Machine-learning estimates, not calculations

Task: estimate the surrogate HSE06 result for oxygen-site silicon neighboring hafnium-site yttrium (Si_{O}–Y_{Hf}) in ferroelectric orthorhombic HfO2 (remark: shallow levels aren't counted).
Answer: charge-state transition level (−2/−3) referenced to the VBM 3.66 eV